Task: estimate the ML-r²SCAN with spin–orbit coupling result for Ce$_2$Th$_3$Ag$_{10}$Te$_{15}$ in Ama2, #40.
Answer: valence spin splitting coefficient α 0.2279 eV Å

Q: What does ML-r²SCAN+rVV10 give for Mn$_4$Cu$_3$Ir$_8$Pd in P$\bar{1}$, #2?
A: The density is 16.0 g/cm³.

Task: estimate the ML-r2SCAN result for Mg$_2$WO$_4$(SeO$_3$) in P2$_1$, #4 (at T = 300 K).
Answer: frequency below which heat is carried (90%) 166 cm-1

Q: What does ML-r²SCAN+rVV10 give for zinc dibromide in R$\bar{3}$m, #166?
A: The vibrational free energy (600 K) is -215 meV/atom.